Estimated by a model fitted to DFT

surrogate r²SCAN+rVV10 predicts that a TaGe₂(0001) (P6₂22)/MoO₂(101̄) (P2₁/c) stack has a work of separation (WoS) of 1.79 J m-2. surrogate r²SCAN+rVV10 predicts that R-3m Ba3Nb2O8(01-12) on R-3m Ba3As2O8(01-12) has a work of separation (WoS) of 1.66 J m-2. surrogate r²SCAN+rVV10 gives a HfSi(210) (Pnma)/Zr₃GeO₈(001) (I4̄2m) stack (remark: this method failed a lab check: work of separation) a work of separation (WoS) of 1.98 J m-2. surrogate r²SCAN+rVV10 predicts that a ScSi(010) (Cmcm)/Pr₂O₂S(011̄1) (P3̄m1) stack (remark: this method failed a lab check: work of separation) has a work of separation (WoS) of 1.31 J m-2. surrogate r²SCAN+rVV10 predicts that a Ta₂Se(001) (P4/nmm)/Cu(100) (Fm3̄m) stack has a work of separation (WoS) of 1.09 J m-2. surrogate r²SCAN+rVV10 predicts that a TiRu(110) (Pm3̄m)/VB₂(101̄2) (P6/mmm) stack has a work of separation (WoS) of 4.48 J m-2. surrogate r²SCAN+rVV10 predicts that P-6m2 NbN(10-10) on F-43m CdSe(100) (remark: this method failed a lab check: work of separation) has a work of separation (WoS) of 0.47 J m-2. surrogate r²SCAN+rVV10 predicts that Fddd TiSi2(111) on P63/mmc VP(10-10) has a work of separation (WoS) of 2.44 J m-2. surrogate r²SCAN+rVV10 gives a Bi₄Se₃(0001) (R3̄m)/K₂HgO₂(001) (I4/mmm) stack (remark: this method failed a lab check: work of separation) a work of separation (WoS) of 0.28 J m-2. surrogate r²SCAN+rVV10 gives a NiB(010) (Cmcm)/Cu₂ZnSnSe₄(100) (I4̄) stack (remark: this method failed a lab check: work of separation) a work of separation (WoS) of 1.16 J m-2. surrogate r²SCAN+rVV10 gives a MnIr(112) (P4/mmm)/Fe₄N(111) (Pm3̄m) stack a work of separation (WoS) of 4.36 J m-2. surrogate r²SCAN+rVV10 gives a BaBiO₃(101̄) (C2/m)/NaI(110) (Fm3̄m) stack a work of separation (WoS) of 0.56 J m-2. surrogate r²SCAN+rVV10 gives a La₂Si₂O₇(001) (P2₁/c)/ZnCN₂(100) (I4̄2d) stack a work of separation (WoS) of 1.59 J m-2. surrogate r²SCAN+rVV10 gives a TaN(100) (Fm3̄m)/Ca₂PI(101̄4) (R3̄m) stack (remark: this method failed a lab check: work of separation) a work of separation (WoS) of 0.76 J m-2. surrogate r²SCAN+rVV10 predicts that a BaWO₄(112) (I4₁/a)/Ba₂ZnSb₂(011) (Ibam) stack has a work of separation (WoS) of 0.63 J m-2. surrogate r²SCAN+rVV10 predicts that a PtIn₂(110) (Fm3̄m)/Se(101̄0) (P3₁21) stack (remark: this method failed a lab check: work of separation) has a work of separation (WoS) of 0.96 J m-2. surrogate r²SCAN+rVV10 predicts that R-3 La4Ti3O12(01-12) on R-3 CrBr3(0001) has a work of separation (WoS) of 0.38 J m-2. surrogate r²SCAN+rVV10 predicts that a Nb₂C(100) (Pnma)/TaC(100) (Fm3̄m) stack has a work of separation (WoS) of 3.33 J m-2. surrogate r²SCAN+rVV10 predicts that P6/mmm LaZn5(11-21) on P-1 Ca2V2O7(001) (remark: this method failed a lab check: work of separation) has a work of separation (WoS) of 1.28 J m-2. surrogate r²SCAN+rVV10 gives Cd(0001) on YTaO4(010) (M′-fergusonite structure) (remark: this method failed a lab check: a work of adhesion's change between two substrates) an interfacial cleavage energy of 0.5 J m-2. surrogate r²SCAN+rVV10 predicts that a Ca₂AsI(0001) (R3̄m)/Cs₂HgO₂(001) (I4/mmm) stack has a work of separation (WoS) of 0.16 J m-2. surrogate r²SCAN+rVV10 gives a RbHoS₂(101̄4) (R3̄m)/CsS(101) (Immm) stack a work of separation (WoS) of 0.31 J m-2. surrogate r²SCAN+rVV10 gives Fm-3m NiSi2(110) on F-43m GaP(100) (remark: this method failed a lab check: work of separation) a work of separation (WoS) of 1.5 J m-2. surrogate r²SCAN+rVV10 predicts that a SrZnO₂(100) (Pnma)/CdCl₂(0001) (R3̄m) stack has a work of separation (WoS) of 0.24 J m-2.